Approximate values: calculated results with some random noise added.

Modelling Ag on Zn's site next to S on O's site in wurtzite ZnO (P63mc) with approximate HSE06 hybrid DFT, one finds that the metastable (+3/+2) charge transition level above the VBM is about 1.43 eV.
For the energy on the Ga site in the third GaN atomic layer relative to the main interface site for In replacing Al or Ga at the interface of AlN grown on GaN(0001) (impurity sheet density 2.85×10¹⁴ cm⁻²), the approximate r2SCAN meta-GGA value is about 0.05 eV.
Method: approximate r²SCAN with HSE06 band edges; property: electron Schottky barrier; structure: an Y5Si3/N-terminated diamond(110) Schottky contact (remark: this method failed its lab check); value: 2.8 eV.
For the metastable (-1/-2) charge transition level above the VBM for an arsenic–phosphorus defect pair (As_{Si}–P_{Si}) in alpha-quartz SiO2 (No. 154) (remark: the host may rearrange around As_Si–P_Si(-2)), the approximate r2SCAN meta-GGA value is 4.92 eV.
For a system consisting of diffusion of titanium-site yttrium via titanium vacancies in TiO2 (No. 141, anatase, charge state -5) (remark: The guest and the vacancy have formal charges of one sign, so they may repel, and be kept together only by the definition), the approximate r2SCAN meta-GGA barrier to migration in the [0 1 0] direction is 2.5 eV.
The value we adopt for the approximate r2SCAN meta-GGA Em (3D) of interstitial gold diffusion in Al2O3 (No. 167, corundum, charge state +1) is about 1.6 eV.
For an aluminum–strontium defect pair (Al_{Zr}–Sr_{Hf}) in ZrHfO4 (No. 7, chemically ordered alloy), we find the approximate HSE06 hybrid DFT metastable (-2/-3) charge transition level above the VBM to be 1.34 eV.
Question: For a germanium–sulfur defect pair (Ge_{Si}–S_{O}) in α-quartz SiO2 (No. 154), what is the pairing energy (neutral pair from neutral constituents, energy cost of separating the pair) in approximate HSE06 hybrid DFT? Answer: 1.04 eV.
If approximate r2SCAN meta-GGA is used for Hf in W at 900 K, the resulting GB segregation free energy is -0.7 eV.
The barrier to migration in the [0 0 1] direction that approximate HSE06 hybrid DFT assigns to Ta migration by the interstitial mechanism in ZrSiO4 (I41/amd, zircon-type, charge +5) is 2.2 eV.
Our approximate r²SCAN (Ansatz, on a learned potential's structure, mesh ang: 32) estimate of the GB segregation energy E_seg per defect for a Σ7(123) grain boundary in Ir with substitutional S at the tight site is -0.47 eV.
Our approximate r2SCAN meta-GGA estimate of the lowest energy found at a separation of 3.61 Å relative to the nearest-neighbor pair (charge state +4) for an arsenic–chlorine defect pair (As_{Si}–Cl_{C}) in 4H-SiC (No. 186) (remark: As_Si–Cl_C(+4) may not be converged) is about -0.77 eV.
The approximate dielectric-dependent hybrid with spin–orbit coupling functional places the valence band discontinuity ΔEv (positive if higher in La0.5Bi0.5ScO3) for the La0.5Bi0.5ScO3/KTa0.75Nb0.25O3 interface, coherently strained to (001)-oriented La0.5Bi0.5ScO3 at 0.88 eV.
Note on N on O's site next to P on Si's site in ZrSiO4 (I41/amd) (remark: the host may rearrange around N_O–P_Si(+3)): (+3/+2) charge transition level above the VBM with approximate HSE06 hybrid DFT is about 1.0 eV.
The approximate r²SCAN with HSE06 band edges prediction for the electron Schottky barrier of TaB2 on diamond(001) (remark: this method failed its lab check) is 3.91 eV.
The value we adopt for the approximate HSE06 hybrid DFT metastable (+2/+1) charge transition level below the CBM of a phosphorus–phosphorus defect pair (P_{Si}–P_{Si}) in quartz (SiO2) (No. 154) is 2.70 eV.
Our approximate r²SCAN (VASP, relaxed, spin orbit: False) estimate of the shift in the Schottky barrier for electrons for In for Si in plane 2 (site 4, with 1 Ti and 4 Si as neighbours) at a contact of amorphous Ti0.50Si0.50 on Si, sample 4 is 0.17 eV.
Approximate r2SCAN meta-GGA | a carbon–scandium defect pair (C_{O}–Sc_{Zr}) in baddeleyite (ZrO2) | lowest energy found at a separation of 4.63 Å relative to the nearest-neighbor pair (charge state -3) | -0.31 eV
